Re: ML-estimated band gap of P21 RbTbSnSe4
It's 1.92 electron-volts. Re: ML-estimated band gap of Ba2ZnO2Br2
It's 3.92 electron-volts. Re: ML-estimated melting temperature of AgCI4
It's 502 K. Re: ML-estimated lattice constant of ClF (P6_3mc, hexagonal)
It's 0.689 nm.